Task: estimate the ML-HSE06 result for F on Te's site in Li2In5Cu3Te10 [P-43n] (remark: further charges may be stable).
Answer: transition level above valence band (+1/0) 0.80 eV

Q: What does ML-r²SCAN with HSE06 band edges give for a S$_{\mathrm{N}}$ center in SrSiN$_{2}$ [#14] (remark: further charges may be stable)?
A: The transition level above valence band (+1/0) is 3.20 eV.

Q: What does ML-r²SCAN with HSE06 band edges give for a Sr$_{\mathrm{Ac}}$ center in Sr$_{2}$Ac$_{2}$O$_{5}$ [#11] (remark: further charges may be stable)?
A: The transition level above valence band (+1/0) is 0.45 eV.

Q: What does ML-HSE06 give for Cl on O's site in La2Ru3O8S2 [Pnnm] (remark: further charges may be stable)?
A: The transition level above valence band (+1/0) is 0.99 eV.

Task: estimate the ML-r²SCAN+rVV10 with HSE06 band edges result for an In$_{\mathrm{Mg}}$ center in MgIn$_{2}$SnP$_{4}$ [#121] (remark: further charges may be stable).
Answer: transition level above valence band (+1/0) 1.75 eV

Task: estimate the ML-r²SCAN with HSE06 band edges result for F on Te's site in RuSbTe [P21/c] (remark: further charges may be stable).
Answer: transition level above valence band (+1/0) 0.31 eV

Q: What does ML-HSE06 give for a Li$_{\mathrm{i}}$ center in Li$_{2}$Pd(IO$_{3}$)$_{6}$ [#143] (remark: further charges may be stable)?
A: The transition level above valence band (+1/0) is 2.27 eV.

Q: What does ML-r²SCAN+rVV10 with HSE06 band edges give for an In$_{\mathrm{Cd}}$ center in ordered Cd$_{0.875}$Zn$_{0.125}$Se [#216] (remark: further charges may be stable)?
A: The transition level above valence band (+1/0) is 1.59 eV.

Task: estimate the ML-r²SCAN with HSE06 band edges result for a Ti$_{\mathrm{Ga}}$ center in ordered Ga$_{0.25}$Al$_{0.75}$N [#215] (remark: further charges may be stable).
Answer: transition level above valence band (+1/0) 3.63 eV

Q: What does ML-HSE06 give for a Li$_{\mathrm{i}}$ center in tin(IV) selenide [#12] (remark: further charges may be stable)?
A: The transition level above valence band (+1/0) is 1.02 eV.

Q: What does ML-HSE06 give for an O$_{\mathrm{S}}$ center in LiNbSeS [#62] (remark: further charges may be stable)?
A: The transition level above valence band (+1/0) is 0.01 eV.

Q: What does ML-HSE06 give for an O$_{\mathrm{i}}$ center in double perovskite Ba$_{2}$LuRuO$_{6}$ (remark: further charges may be stable)?
A: The transition level above valence band (+1/0) is 0.51 eV.

Q: What does ML-DD-RSH-CAM give for Te on As's site in FeSi4As4 [P1] (remark: further charges may be stable)?
A: The transition level above valence band (+1/0) is 1.64 eV.

Q: What does ML-HSE06 give for a F$_{\mathrm{S}}$ center in CuHg$_{2}$InS$_{4}$ [#31] (remark: further charges may be stable)?
A: The transition level above valence band (+1/0) is 0.72 eV.

Task: estimate the ML-DD-RSH-CAM result for a Ba$_{\mathrm{Li}}$ center in Li$_{4}$BaP$_{2}$ [#166] (remark: further charges may be stable).
Answer: transition level above valence band (+1/0) 1.64 eV

Task: estimate the ML-HSE06 result for a Mg$_{\mathrm{La}}$ center in LaEr$_{3}$S$_{6}$ [#11] (remark: further charges may be stable; 4f levels left out).
Answer: transition level above valence band (+1/0) 0.28 eV

Q: What does ML-HSE06 give for an As$_{\mathrm{i}}$ center in Cs$_{3}$Ga$_{20}$Co$_{7}$As$_{24}$ [#160] (remark: further charges may be stable)?
A: The transition level above valence band (+1/0) is 0.37 eV.

Q: What does ML-r²SCAN+rVV10 with HSE06 band edges give for an Ag$_{\mathrm{Mg}}$ center in Ag$_{2}$MgTe$_{2}$ [#164] (remark: further charges may be stable)?
A: The transition level above valence band (+1/0) is 0.01 eV.

Q: What does ML-DD-RSH-CAM give for antisite vanadium on the Y sublattice in yttrium orthovanadate [#227] (remark: further charges may be stable)?
A: The transition level above valence band (+1/0) is 2.47 eV.

Task: estimate the ML-HSE06 result for a Pd$_{\mathrm{Ge}}$ center in Zn$_{2}$HfGeO$_{6}$ [#150] (remark: further charges may be stable).
Answer: transition level above valence band (+1/0) 0.54 eV

Task: estimate the ML-HSE06 result for S on O's site in BiInO3 [Pna21] (remark: further charges may be stable).
Answer: transition level above valence band (+1/0) 0.89 eV

Task: estimate the ML-r²SCAN+rVV10 with HSE06 band edges result for a Te$_{\mathrm{Sb}}$ center in Sr$_{3}$AlSb$_{3}$ [#64] (remark: further charges may be stable).
Answer: transition level above valence band (+1/0) 1.00 eV

Task: estimate the ML-r²SCAN+rVV10 with HSE06 band edges result for an Al$_{\mathrm{Ge}}$ center in Ge$_{2}$MgSnTe$_{4}$ [#121] (remark: further charges may be stable).
Answer: transition level above valence band (+1/0) 0.47 eV

Q: What does ML-r²SCAN with HSE06 band edges give for a Bi$_{\mathrm{Pb}}$ center in ordered PbZr$_{0.75}$Ti$_{0.25}$O$_{3}$ [#1] (remark: further charges may be stable)?
A: The transition level above valence band (+1/0) is 3.23 eV.

Q: What does ML-HSE06 give for an Al$_{\mathrm{Zr}}$ center in NaCuZrS$_{3}$ [#63] (remark: further charges may be stable)?
A: The transition level above valence band (+1/0) is 0.10 eV.

Q: What does ML-DD-RSH-CAM give for Te vacancy in SrCa3Zn2Te6 [F-43m] (remark: further charges may be stable)?
A: The transition level above valence band (+1/0) is 1.82 eV.

Q: What does ML-r²SCAN+rVV10 with HSE06 band edges give for a Ga$_{\mathrm{In}}$ center in strontium indium sulfide [#70] (remark: further charges may be stable)?
A: The transition level above valence band (+1/0) is 0.21 eV.

Q: What does ML-r²SCAN with HSE06 band edges give for a Sr$_{\mathrm{Ag}}$ center in silver gallium diselenide [#122] (remark: further charges may be stable)?
A: The transition level above valence band (+1/0) is 1.39 eV.

Q: What does ML-r²SCAN with HSE06 band edges give for B on N's site in BaZrN2 [P4/nmm] (remark: further charges may be stable)?
A: The transition level above valence band (+1/0) is 1.07 eV.

Q: What does ML-HSE06 give for a Ga$_{\mathrm{Cd}}$ center in ordered CdTe$_{0.25}$Se$_{0.25}$S$_{0.5}$ [#121] (remark: further charges may be stable)?
A: The transition level above valence band (+1/0) is 1.61 eV.

Q: What does ML-HSE06 give for a S$_{\mathrm{Cd}}$ center in ZnCdSeS$_{2}$ [#40] (remark: further charges may be stable)?
A: The transition level above valence band (+1/0) is 0.28 eV.

Task: estimate the ML-r²SCAN with HSE06 band edges result for a P$_{\mathrm{Ge}}$ center in GeCO$_{3}$ [#167] (remark: further charges may be stable).
Answer: transition level above valence band (+1/0) 2.73 eV